Machine-learning estimates for real and hypothetical materials (not first-principles results):

| formula | space group | case | functional | remark | result |
|---|---|---|---|---|---|
| LiTi₂V₃O₁₂ | Cmcm | F at the O position | ML-DD-RSH-CAM | further charges may be stable | trap level E_t − E_v (+/0) 3.03 eV |
| (110) Sm₃GaO₆ surface | Cmc2₁ | - | ML-DFT (r2SCAN) | 4f levels left out | ionisation energy 5.35 eV |
| Ir(001) on RuSi(110) (caesium chloride structure) | - | - | ML-r2SCAN+rVV10 | this method failed a lab check | interfacial work of separation 5.09 J m-2 |
| glassy Ag₈As₄Te₈₈ | - | - | ML-r2SCAN+rVV10 | a learned potential made the glass | density (d) 6.07 g/cm^3 |
| InAl3P4 | P-43m | temperature: 300 | ML-DFT (r2SCAN) | - | Tr(κ_L)/3 of the isotopically pure material at 300 K (BTE, r2SCAN functional) 37 W/(m·K) |
| Ca3Al4Ge4 | I-43m | - | ML-DFT (r2SCAN) | - | intrinsic resistivity at 300 K 94 μΩ-cm |
| RbKSe₃ | Cmc2₁ | - | ML-r2SCAN+rVV10 | - | ΔE_f -0.96 eV per atom |
| ordered Al₀.₇₅Ga₀.₂₅P₂AuS₆ | C2 | - | ML-r2SCAN+rVV10 | - | estimated energy gap 1.87 eV |
| glassy Si₀.₆₂Mg₀.₁₇La₀.₁₁Al₀.₁OxNy (N/(N+O) = 0.6) | - | - | ML-r2SCAN+rVV10 | a learned potential made the glass | formation energy -1.94 eV per atom |
| monolayer MoSSe (S side down) on Sc(0001) | - | - | ML-r2SCAN+rVV10 | - | rigid work of separation 3.03 J m-2 |
| C₁₄H₁₀N₂O | C2 | - | ML-hybrid DFT (HSE06) | - | ε_∞ 3.06 |
| cubic CaF₂(111)/4H-CdBr₂(0001) [4H polytype] heterojunction | - | - | ML-r2SCAN+rVV10 with HSE06 band edges | - | valence-band offset (CaF₂ minus CdBr₂) -1.57 eV |